ML-HSE06 with spin-orbit coupling where it matters, averaged at 300 K, over all directions predicts that strontium dihydride [Fm3̄m, no. 225] has a mean hole mass in HSE06 of 0.48 mₑ.